Machine-learning estimates, not calculations

With surrogate HSE06, we obtain for C on O's site next to I on O's site in α-quartz SiO2 a charge-conserving binding energy for C_O(+2) + I_O(+1) → C_O–I_O(+3) of -0.15 eV.

Calculations on a complex of C at a Hf site and a Cu_i interstitial in monoclinic HfO2 (space group P21/c) with ML-predicted HSE06 (remark: shallow levels aren't counted) yield a ε(-3/-4) above the valence band maximum of 5.44 eV.

Calculations on Ba on the Mg sublattice paired with the Hf_Mg substitutional defect at nearest-neighbour distance in periclase (MgO) with ML-HSE06 (remark: shallow levels aren't counted) yield a transition level above valence band (+1/0) of 5.67 eV.

With estimated HSE06, we obtain for substitutional Nb on the Ga sublattice paired with interstitial F in β-Ga2O3 a pair binding energy for a Fermi level at mid-gap of 1.27 eV.

Calculations on migration of interstitial Be in ZrO2 (space group P42/nmc) (tetragonal, charge +2) with ML-HSE06 yield a hopping barrier for long-range diffusion of 0.93 eV.

Calculations on mobile interstitial Pd in charge state +2 in ZrSiO4 (zircon-type) with estimated r2SCAN yield an energy barrier for diffusion (excluding formation) of 0.82 eV.

With estimated HSE06, we obtain for the Ag_Si-Bi_Si complex in c-Si a binding energy for all-neutral constituents of 1.16 eV.

Calculations on Na on Si's site next to P on C's site in 4H-SiC with ML-estimated HSE06 (remark: shallow levels aren't counted) yield a +1/0 charge-state transition energy above the VBM of 0.5 eV.

With estimated HSE06, we obtain for the K_i defect immediately neighbouring one N atom in place of a host C atom in diamond a binding energy (positive if they attract) (Fermi level at the conduction band's bottom) of 2.66 eV.

Calculations on N on As's site next to interstitial Cu in zinc-blende GaAs with ML-predicted HSE06 yield a complex binding energy for total charge +1 of 0.19 eV.

Calculations on the K_i defect in the first coordination shell of the Si monovacancy in β-Si3N4 with surrogate HSE06 yield a binding energy (positive if they attract) (v_Si(-2) + K_i(+1) → v_Si–K_i(-1)) of 3.28 eV.

Calculations on Ca in place of one In atom paired with the O vacancy in bixbyite In2O3 with ML-estimated HSE06 yield a binding energy when E_F lies at mid-gap of 1.02 eV.